Surrogate-model predictions

We ran surrogate hybrid DFT (HSE06) on the Mn-H pair (Mn_Al–H_i) in wurtzite AlN (remark: shallow levels aren't counted) and found that its transition level above valence band (+1/0) is 1.53 eV.
We ran estimated hybrid DFT (HSE06) on the C-La pair (C_Sr–La_Sr) in antiferrodistortive O3SrTi and found that its binding energy (positive if they attract) (between neutral defects) is 0.26 eV.